Estimates for ideal, clean interfaces

Task: estimate the estimated r²SCAN+rVV10 result for SmSF(001) (P4/nmm) with a Pd3S(001) (Cmcm) overlayer (remark: this method failed a lab check: work of separation).
Answer: work of separation 1.21 J/m²

Q: What does estimated r²SCAN+rVV10 give for Pm-3m Sc3InN(110) on P-4m2 Ga2AsP(112) [zincblende (110)] (remark: this method failed a lab check: work of separation)?
A: The work of separation is 1.93 J/m².